Surrogate-model predictions

crystal; symmetry; case; method; migration barrier [eV]
BN; No. 216; migration of the Ge_B–V_B pair, zinc-blende, -2 charge state; estimated HSE06; 3.66
InP; No. 216; migration of the Nb_In–V_In pair, zinc-blende, -2 charge state; ML-r2SCAN; 1.86
CdTe; No. 216; Ar diffusing interstitially, zinc-blende, neutral; estimated r2SCAN; 0.74
ordered Si0.5Ge0.5; No. 216; Cd diffusing interstitially, ordered zinc-blende, +1 charge state; ML-estimated r2SCAN; 0.66
SnO2; No. 136; W diffusing interstitially, rutile, +2 charge state; ML-HSE06; 1.68
GaN; No. 186; Si diffusing interstitially, wurtzite, neutral; ML-predicted r2SCAN; 1.34
CaF2; No. 225; Se diffusing interstitially, fluorite-type, -2 charge state; ML-estimated r2SCAN; 0.98
Y2O3; Ia-3; Te migration by the interstitial mechanism, bixbyite, charge 0; ML-estimated HSE06; 0.99
HfO2; No. 29; migration of the In_Hf–V_Hf pair, polar orthorhombic, -5 charge state; estimated r2SCAN; 2.42
NiSi2; No. 225; migration of the K_Ni–V_Ni pair, fluorite-type; ML-r2SCAN; 3.48
GaP; F-43m; S migration by the interstitial mechanism, zinc-blende, charge -2; ML-r2SCAN; 1.09
WSe2; No. 194; Sc diffusing interstitially, bulk 2H, +3 charge state; surrogate r2SCAN; 1.29
AlN; No. 186; Hf diffusing interstitially, wurtzite, +1 charge state; surrogate r2SCAN; 1.63
SiC; No. 186; migration of the S_C–V_C pair, 4H, -2 charge state; ML-r2SCAN; 4.04
Cu2O; No. 224; Fe diffusing interstitially, cuprite, +2 charge state; ML-predicted HSE06; 0.66
Ga2O3; No. 12; vanadium diffusing interstitially, β-phase, +5 charge state; surrogate r2SCAN; 1.13